# Approximate values from a learned model for materials that may not exist (not first-principles results)

[ML-DFT-r2SCAN] a-SiO2/a-HfO2 (oxide layer: 75% Mg + 25% Zr) (remark: a learned potential made the glass; this method failed a lab check; the HfO2 is largely crystalline): threshold shift = -0.279 V
[ML-r2SCAN and r2SCAN+rVV10] trigonal iron thiogallate: static dielectric constant = 9.7